{"formula": "Mg16In3SnAu10", "sg": "P422", "case": "In and Mg on each other's sites, charge: 0", "xc": "ML-r2SCAN meta-GGA", "formation energy of a close antisite pair [eV]": 0.01}